ML estimates for materials that may not exist (not first-principles results)

Compound	Symmetry	System	Method	Remark	Result
LaMg2NbN4	Pmn2_1, orthorhombic	substitutional Er impurity at the La site, in the growth that favours it most	ML-r²SCAN with HSE06 band edges	further charges may be stable	formation energy with the Fermi level at midgap 0.43 eV
YAgMgF6	P42nm	Ge on Mg's site, in the growth that favours it most	ML-r²SCAN with HSE06 band edges	further charges may be stable	formation energy with the Fermi level at midgap 2.66 eV
In4GeTe4	Pa-3, cubic	substitutional Rh impurity at the Ge site	an ML model of the study of a defect (r²SCAN, against HSE06's band edges)	further charges may be stable	energy of formation of the defect with the Fermi energy at the gap centre, in the growth limit that favours it 2.46 eV
Mg15BeSn15SiP32	P-4, tetragonal	Pd at an interstitial site	an ML model of the study of a defect (r²SCAN, against HSE06's band edges)	further charges may be stable	energy of formation of the defect with the Fermi energy at the gap centre, in the growth limit that favours it 1.73 eV
InGa2N3	Cmc21	interstitial H, in the growth that favours it most	ML-r²SCAN with HSE06 band edges	further charges may be stable	formation energy with the Fermi level at midgap 0.91 eV
Be2CON2	Pnma, orthorhombic	Cu at an interstitial site	an ML model of the study of a defect (r²SCAN, against HSE06's band edges)	further charges may be stable	energy of formation of the defect with the Fermi energy at the gap centre, in the growth limit that favours it 4.13 eV
Ge2SiAs3	C2/m	interstitial H, in the growth that favours it most	ML-r²SCAN+rVV10 with HSE06 band edges	further charges may be stable	formation energy with the Fermi level at midgap 1.65 eV
CsAsSe2	Pbca, orthorhombic	H at an interstitial site, in the growth that favours it most	ML-r²SCAN+rVV10 with HSE06 band edges	further charges may be stable	formation energy with the Fermi level at midgap 1.39 eV
Tl2BeSiTe2Se2	Fmm2	Be vacancy, in the growth that favours it most	ML-r²SCAN with HSE06 band edges	further charges may be stable	formation energy with the Fermi level at midgap 0.15 eV
scandium niobate	Pnc2, orthorhombic	substitutional Cl impurity at the O site, in the growth that favours it most	ML-r²SCAN with HSE06 band edges	further charges may be stable	formation energy with the Fermi level at midgap 0.71 eV
Cs2HgGeTe4	I-42m	Ge on Hg's site, in the growth that favours it most	ML-r²SCAN with HSE06 band edges	further charges may be stable	formation energy with the Fermi level at midgap 0.21 eV
CsScGeCl6	P312	Ho on Ge's site, in the growth that favours it most	ML-r²SCAN+rVV10 with HSE06 band edges	further charges may be stable	formation energy with the Fermi level at midgap 0.62 eV
GeP4Se8	F-43m, cubic	Ge vacancy, in the growth that favours it most	ML-r²SCAN+rVV10 with HSE06 band edges	further charges may be stable	formation energy with the Fermi level at midgap 0.65 eV
RbCaAs	Pnna	interstitial H	an ML model of the study of a defect (r²SCAN+rVV10, against HSE06's band edges)	further charges may be stable	energy of formation of the defect with the Fermi energy at the gap centre, in the growth limit that favours it 1.17 eV
CaB4Se7	Pmn21	Li on Ca's site, in the growth that favours it most	ML-r²SCAN with HSE06 band edges	further charges may be stable	formation energy with the Fermi level at midgap -0.32 eV
Sr3Al2Te6	C2/c	Co on Al's site, in the growth that favours it most	ML-r²SCAN with HSE06 band edges	further charges may be stable	formation energy with the Fermi level at midgap 0.39 eV
HgZn3Se4	Pmn2_1, orthorhombic	substitutional P impurity at the Se site, in the growth that favours it most	ML-r²SCAN+rVV10 with HSE06 band edges	further charges may be stable	formation energy with the Fermi level at midgap 0.96 eV
BaSi6N8	Imm2, orthorhombic	substitutional As impurity at the N site, in the growth that favours it most	ML-r²SCAN with HSE06 band edges	further charges may be stable	formation energy with the Fermi level at midgap 2.48 eV
Gd2W2O9	Pbcn, orthorhombic	Gd-on-W antisite defect, in the growth that favours it most	ML-r²SCAN with HSE06 band edges	further charges may be stable	formation energy with the Fermi level at midgap 4.05 eV
Ba2BiInS5	Cmc2_1, orthorhombic	substitutional La impurity at the Ba site, in the growth that favours it most	ML-r²SCAN+rVV10 with HSE06 band edges	further charges may be stable	formation energy with the Fermi level at midgap -0.06 eV
ZrSnN2	R3m, rhombohedral	substitutional C impurity at the Sn site	an ML model of the study of a defect (r²SCAN, against HSE06's band edges)	further charges may be stable	energy of formation of the defect with the Fermi energy at the gap centre, in the growth limit that favours it 2.87 eV
aluminium phosphide	F-43m, cubic	substitutional Ti impurity at the Al site, in the growth that favours it most	ML-r²SCAN with HSE06 band edges	further charges may be stable	formation energy with the Fermi level at midgap 1.81 eV
HgMg3O4	P-43m, cubic	Mg-on-Hg antisite defect, in the growth that favours it most	ML-r²SCAN+rVV10 with HSE06 band edges	further charges may be stable	formation energy with the Fermi level at midgap 0.05 eV
Be2SnSiAs4	I-4, tetragonal	substitutional Al impurity at the Sn site, in the growth that favours it most	ML-r²SCAN with HSE06 band edges	further charges may be stable	formation energy with the Fermi level at midgap -0.20 eV
LaSc2Sb3Te6Se3	P2_1/m, monoclinic	Se-on-Sb antisite defect, in the growth that favours it most	ML-r²SCAN+rVV10 with HSE06 band edges	further charges may be stable	formation energy with the Fermi level at midgap 1.12 eV
AgCu2SbS4	I-42m, tetragonal	substitutional Mg impurity at the Cu site, in the growth that favours it most	ML-r²SCAN with HSE06 band edges	further charges may be stable	formation energy with the Fermi level at midgap 0.57 eV
BaSr2MgSi2O8	P-3m1	La on Ba's site, in the growth that favours it most	ML-r²SCAN with HSE06 band edges	further charges may be stable	formation energy with the Fermi level at midgap -0.21 eV
scandium sesquisulfide	R-3c, rhombohedral	Na at an interstitial site, in the growth that favours it most	ML-r²SCAN with HSE06 band edges	further charges may be stable	formation energy with the Fermi level at midgap 0.12 eV
MgSb2O4	P4_2/mbc, tetragonal	substitutional Li impurity at the Mg site, in the growth that favours it most	ML-r²SCAN with HSE06 band edges	further charges may be stable	formation energy with the Fermi level at midgap 0.84 eV
Mg2ZnSeS2	Cmc2_1, orthorhombic	substitutional Sb impurity at the S site, in the growth that favours it most	ML-r²SCAN with HSE06 band edges	further charges may be stable	formation energy with the Fermi level at midgap 1.84 eV
Ca3BN3	P4/mmm, tetragonal	substitutional Fe impurity at the Ca site, in the growth that favours it most	ML-r²SCAN with HSE06 band edges	further charges may be stable	formation energy with the Fermi level at midgap 1.98 eV
CuHg3AlO5	P-1	Hg on Al's site, in the growth that favours it most	ML-r²SCAN with HSE06 band edges	further charges may be stable	formation energy with the Fermi level at midgap 1.65 eV